Surrogate-model predictions for materials that may not exist:

ML-r²SCAN gives Ti6PdGe2 [P-62m] a plasma energy ħω_p of 2.6 eV.

ML-HSE06 predicts that GaTaO4 [I-4] has a predicted bandgap of 6.3 eV.

ML-r²SCAN+rVV10 gives AgSe2S2O6F6 [P-1, No. 2] (remark: without LO-TO splitting) a highest-frequency Γ mode without LO–TO splitting of 1127 1/cm.

an ML model of the study of adsorption in HSE06 (starting from r²SCAN's structures) gives the (001) surface of InSi2Te4 [P2/m] a CO adsorption energy (HSE06) of -0.1 eV.